Estimated by a model fitted to DFT

TiC(100) (Fm-3m) grown on AuZn(110) (Pm-3m) / ML-estimated r2SCAN+rVV10 / work of separation W_sep 1.95 J m⁻²
P63/mcm Y5Ge3(10-10) on Fm-3m KCl(110) / ML-estimated r2SCAN+rVV10 (remark: this method failed a lab check: work of separation) / work of separation W_sep 0.73 J m⁻²
Pa-3 MgSe2(100) on Pm-3m RbCaF3(100) / ML-estimated r2SCAN+rVV10 / work of separation W_sep 0.57 J m⁻²
Ir(111) (Fm-3m) grown on CuSe2(010) (Pnnm) / ML-estimated r2SCAN+rVV10 / work of separation W_sep 2.19 J m⁻²
P-62m SrP(10-10) on Fddd SrN6(011) / ML-estimated r2SCAN+rVV10 / work of separation W_sep 0.75 J m⁻²
LaMg(100) (Pm-3m) grown on Hf3Al3C5(0001) (P63/mmc) / ML-estimated r2SCAN+rVV10 / work of separation W_sep 2.34 J m⁻²
Ni(100) (Fm-3m) grown on Sr3Ti2O7(001) (I4/mmm) / ML-estimated r2SCAN+rVV10 (remark: this method failed a lab check: work of separation) / work of separation W_sep 0.94 J m⁻²
Pnma Ir2Si(010) on I4/mmm NbPd3(001) / ML-estimated r2SCAN+rVV10 / work of separation W_sep 5.1 J m⁻²
Ca2PI(0001) (R-3m) grown on BN(111)A (F-43m) / ML-estimated r2SCAN+rVV10 / work of separation W_sep 0.31 J m⁻²
Ba2ZnO3(001) (C2/c) grown on AgIn5Se8(001) (P-42m) / ML-estimated r2SCAN+rVV10 / work of separation W_sep 0.74 J m⁻²
Ti3Al(10-10) (P63/mmc) grown on MgAg(110) (Pm-3m) / ML-estimated r2SCAN+rVV10 / work of separation W_sep 2.7 J m⁻²
Ta2Ni(211) (I4/mcm) grown on BeO(11-20) (P63mc) / ML-estimated r2SCAN+rVV10 (remark: this method failed a lab check: work of separation) / work of separation W_sep 1.29 J m⁻²
TaNi2(001) (I4/mmm) grown on CdAs2(100) (I4122) / ML-estimated r2SCAN+rVV10 (remark: this method failed a lab check: work of separation) / work of separation W_sep 2.58 J m⁻²
P63/mcm Sc5Si3(0001) on P63/mmc TlInS2(0001) / ML-estimated r2SCAN+rVV10 (remark: this method failed a lab check: work of separation) / work of separation W_sep 1.59 J m⁻²
Fm-3m Th(100) on P4/mmm MnPt(001) / ML-estimated r2SCAN+rVV10 / work of separation W_sep 3.56 J m⁻²
CaF2(110) (Fm-3m) grown on K2PtCl6(110) (Fm-3m) / ML-estimated r2SCAN+rVV10 / work of separation W_sep 0.22 J m⁻²
Cr3C2(001) (Pnma) grown on Y2BiO2(001) (I4/mmm) / ML-estimated r2SCAN+rVV10 / work of separation W_sep 2.74 J m⁻²
VTc(111) (Pm-3m) grown on Cu(100) (Fm-3m) / ML-estimated r2SCAN+rVV10 / work of separation W_sep 3.54 J m⁻²
TaMoN(001) (P4/nmm) grown on Ti5Se4(110) (I4/m) / ML-estimated r2SCAN+rVV10 / work of separation W_sep 1.15 J m⁻²
RuAl(110) (Pm-3m) grown on TaGe2(10-11) (P6222) / ML-estimated r2SCAN+rVV10 / work of separation W_sep 3.41 J m⁻²
Cmcm Pd3S(111) on P4/mmm TiAl(001) / ML-estimated r2SCAN+rVV10 / work of separation W_sep 4.59 J m⁻²
BaNb4O6(001) (P4/mmm) grown on NiCl2(0001) (R-3m) / ML-estimated r2SCAN+rVV10 (remark: this method failed a lab check: work of separation) / work of separation W_sep 0.65 J m⁻²
Co2FeAl(110) (Fm-3m) grown on GeO2(110) (P42/mnm) / ML-estimated r2SCAN+rVV10 (remark: this method failed a lab check: work of separation) / work of separation W_sep 1.63 J m⁻²
Nb2AlC(0001) (P63/mmc) grown on NbIr(100) (P4/mmm) / ML-estimated r2SCAN+rVV10 / work of separation W_sep 5.61 J m⁻²